Surrogate-model predictions

## Fm-3m ZrN(100) on P63/mmc MoS2(0001)
ML-estimated r2SCAN+rVV10 results
remark: this method failed a lab check: work of separation
work of separation (WoS): 1.1 J m-2

## body-centered tetragonal In(101) grown on tetragonal FeNi(001)
ML-estimated r2SCAN+rVV10 results
work of separation (WoS): 2.4 J m-2

## rhombohedral LaCuO3(10-14) grown on fcc Au(111)
ML-estimated r2SCAN+rVV10 results
work of separation (WoS): 1.3 J m-2

## P6222 NbSi2(0001) on Fm-3m Pt(111)
ML-estimated r2SCAN+rVV10 results
work of separation (WoS): 5.3 J m-2